Machine-learning estimates (not calculations)

When FeAg2Si [F-43m] is calculated with ML-r²SCAN, the largest atomic moment is 2.77 μB.

We ran ML-r²SCAN on sodium pentasulfide [P212121] and found that its r2SCAN gap without the coupling is 1.94 eV.

When Pd5GeBi2 [Cm] is calculated with ML-r²SCAN, the interband ε2 (0.5 eV) is 75.

When a neutral Ca vacancy defect (VCa) in CaMgTe2O8 [R-3] (Ca-rich limit) is calculated with ML-r²SCAN, the change of net moment is 1.36 μB.